Machine-learning estimates, not calculations

According to ML-estimated r2SCAN+rVV10, Pm-3m TbZn(111) on R-3m MgAl2Se4(0001) (remark: this method failed a lab check: work of separation) has a work of separation per unit area of 1.15 J m-2.